Cu2WS4(001) [I-42m] on Bi2TeO6(010) [Cmce] by ML-r²SCAN+rVV10 with HSE06 band edges -> ΔE_v (Cu2WS4 relative to Bi2TeO6) 0.96 eV